These calculated values have been blurred a little, so none is exact

Crystal & Space group & Case & Functional & Remark & Result \\
\hline
ZnTe & F-43m & Se migration by the vacancy mechanism, zinc-blende, on Te's site, paired with a vacancy of Te, charge 0 & approximate r2SCAN & - & hopping barrier for long-range diffusion (in all three dimensions) 1.93 eV \\
wurtzite AlN & - & first-neighbour pair formed by a single O atom replacing N and the N_i defect & approximate HSE06 & the host may rearrange around O_N–N_i(+1) & binding energy (positive if they attract) (O_N(+1) + N_i(0) → O_N–N_i(+1)) 0.24 eV \\
silicon & - & complex of In at a Si site and a Cu interstitial & approximate HSE06 & - & defect-pair binding energy for In_Si(-1) + Cu_i(+1) → In_Si–Cu_i(0) 0.72 eV \\
beta-Ga2O3 & C2/m & substitutional Mg on the Ga site and one N atom in place of a host O atom on neighbouring sites & approximate HSE06 & - & binding energy in the neutral charge state 1.3 eV \\
monoclinic HfO2 & - & single Y atom replacing Hf as a nearest neighbour of Cu at an interstitial site & approximate HSE06 & - & E_B (neutral) 4.8 eV \\
SiC & P63mc & interstitial Ti diffusion, 4H, charge +2, unpaired electrons: 2 & approximate r2SCAN & - & migration barrier (within the (0 0 1) plane) 2.85 eV \\
ZrN & Fm-3m & O_int, rock-salt & approximate r2SCAN & - & migration enthalpy (in all three dimensions) 2.02 eV \\
zinc-blende GaAs & F-43m & H_i defect directly beside Te at a site normally held by As & approximate HSE06 & - & binding energy with the Fermi level at the conduction band's bottom 0.56 eV \\
BN & F-43m & Zn_B-V_B pair, q = -4, zinc-blende & approximate r2SCAN & The guest and the vacancy have formal charges of one sign, so they may repel, and be kept together only by the definition & activation energy for migration (in all three dimensions) 2.83 eV \\
TiO2 & - & +4 state of the Mo interstitial, anatase & approximate r2SCAN & If the spin changes on the way, to 2 unpaired electrons, the barrier in r2SCAN could be as low as 1.45 eV; If the spin changes on the way, to 2 unpaired electrons, the barrier in HSE06 could be as low as 1.45 eV & rate-limiting migration barrier (in all three dimensions) 1.69 eV \\
InGaZnO4 & P2/m & interstitial K atom with charge +1, ordered crystalline & approximate r2SCAN & r2SCAN's barrier changed by -0.36 eV from the smaller supercell to the larger, so it may not be converged in the cell's size; In r2SCAN a form with the displaced host atom further from the guest, or the host further rearranged, lies up to 0.2 eV below the lowest compact form & migration barrier (along [0 1 0]) 0.6 eV \\
rutile SnO2 & - & N_O + V_O complex with charge +1 & approximate HSE06 & - & migration barrier (along [0 0 1]) 2.23 eV \\
rutile GeO2 & P42/mnm & complex of Si replacing a Ge atom and a vacant O site & approximate HSE06 & - & transition level above valence band (+2/0) 2.35 eV \\
HfZrO4 & Pc & V_O vacancy paired with a V_Zr vacancy, an ordered alloy & approximate HSE06 & the host may rearrange around v_O–v_Zr(0); v_Zr(0) can rearrange into a lower defect; the host may rearrange around v_Zr(0); v_Zr can rearrange into a lower defect & binding energy in the neutral charge state 6.69 eV \\
ZnS & - & N_S + V_S complex [-1], zinc-blende & approximate HSE06 & The lowest form's or the saddle's largest moves, in the smaller cell and then in HSE06, add up to over 0.8 Å, so HSE06's value is less sure & kinetic barrier to long-range diffusion (in all three dimensions) 3.41 eV \\
quartz (SiO2) & P3221 & C on Si's site next to interstitial Cu & approximate HSE06 & C_Si–Cu_i(-2) can rearrange into a lower defect; the host may rearrange around C_Si–Cu_i(-2); some electrons of C_Si–Cu_i(-2) may be the host's own; C_Si–Cu_i(-3) can rearrange into a lower defect; the host may rearrange around C_Si–Cu_i(-3); some electrons of C_Si–Cu_i(-3) may be the host's own; C_Si–Cu_i(-3) may not be converged; C_Si–Cu_i can rearrange into a lower defect & charge transition level (-2/-3) below the conduction band minimum 0.24 eV \\